Formula	Space group	Case	Theory	Remark	Result
SrCaU2O8	C2/m, no. 12	Al(Ca)	an ML model of the study of a defect (r²SCAN, against HSE06's band edges)	further charges may be stable	formation energy of the defect with the Fermi level at mid-gap, under growth conditions that favour it 0.63 eV
amorphous Sn42Se23In21Si14 oxide	-	-	ML-r²SCAN+rVV10	a learned potential made the glass	material density 5.46 g cm⁻³
crystalline TiAlN2 on an a-HfSiO4 substrate	-	-	ML-r2SCAN	a learned potential made the glass; this method failed a lab check	eWF 3.70 eV
Dy2Co3Si5	Ibam, no. 72	-	ML-r2SCAN	4f levels left out	estimated VBM–CBM gap 0.00 eV
YMg2Nb2In	Imm2, no. 44	-	ML-r2SCAN	-	free-carrier plasma frequency 2.81 eV
(10-11)-oriented Zr15NbW2C12 surface	R3, no. 146	-	ML-r2SCAN	-	E_vac − E_F 3.24 eV
Sc14In7Ga28Ni3Pt	P63/mmc, no. 194	-	ML-r2SCAN	-	estimated VBM–CBM gap 0.00 eV
K2MgI4	I4/mmm, no. 139	-	ML-GW (G0W0@r²SCAN)	-	estimated VBM–CBM gap 5.29 eV
BaCO3·H2O	Ama2, no. 40	-	ML-r²SCAN+rVV10	-	estimated VBM–CBM gap 5.18 eV
a-SiO2/(In,C)O_x/a-HfO2 (In:C = 75:25 in the interlayer)	-	-	ML-r2SCAN	a learned potential made the glass; this method failed a lab check; the HfO2 is largely crystalline	ΔV_T -0.155 V
glassy zirconium tantalum lanthanum oxide (Zr0.53Ta0.26La0.21O2.025)	-	-	ML-r2SCAN	a learned potential made the glass	low-frequency dielectric constant 23.0
Zn6In2Cu3Bi3	Pmmm	-	ML-r²SCAN, from the Fermi surface	-	directionally averaged Drude plasma energy 5.65 eV
Ba3AlF9	Pnma, no. 62	O(F)	ML-HSE06	further charges may be stable	(1−/0) thermodynamic transition level above the valence band edge 3.57 eV
YScO3/Na0.5Ag0.5TaO3 interface, (001) orientation, at the in-plane lattice constant of SrTiO3	-	-	an ML model of a dielectric-dependent hybrid + spin-orbit coupling	this method failed a lab check	valence band offset (YScO3 relative to Na0.5Ag0.5TaO3) -0.53 eV
film of a-Si0.7Hf0.3O1.71N0.19 on 1L-MoS2	-	-	ML-r²SCAN with hybrid band edges	a learned potential made the glass; this method failed a lab check	conduction band offset (Si0.7Hf0.3O1.71N0.19 relative to MoS2) 2.63 eV
Bi dissolved in Ru at 750 K	-	-	ML-r2SCAN	-	GB segregation free energy -1.03 eV
NiAl(110)/Ti-terminated 312 MAX-type Ti3SiC2(0001) interface	-	-	ML-r²SCAN+rVV10	this method failed a lab check	interfacial cleavage energy 4.15 J/m2
Fm-3m Ca(111) on Fm-3m Ba2MgWO6(111)	-	-	ML-r²SCAN+rVV10	this method failed a lab check	work of separation (WoS) 1.43 J/m2
RbP2IO8	C2/m	(111) surface	ML-r2SCAN	-	surface energy 0.37 J/m2
P63/mmc AlTi4N3(0001) on P3121 GeO2(01-11), fit 2	-	-	ML-r²SCAN+rVV10 with HSE06 band edges	this method failed a lab check	electron barrier height 0.21 eV
glassy indium yttrium germanium oxide (In0.89Y0.06Ge0.05O1.525)	-	-	ML-r²SCAN+rVV10	a learned potential made the glass	energy of formation -1.90 eV atom⁻¹
β-Al1.5Ga0.5O3/β-AlIn0.5Ga0.5O3 interface, (001) orientation, at the in-plane lattice constant of β-Al1.25Ga0.75O3	-	-	an ML model of a dielectric-dependent hybrid + spin-orbit coupling	this method failed a lab check	conduction band offset (β-AlIn0.5Ga0.5O3 relative to β-Al1.5Ga0.5O3) -1.39 eV
Sr2PdPtRh	Immm, no. 71	neutral Va(Pd), Pd-rich limit	ML-r2SCAN	-	energy of formation 1.35 eV
NiTl on amorphous HfSiO4	-	-	ML-r2SCAN	a learned potential made the glass; this method failed a lab check	eWF 4.10 eV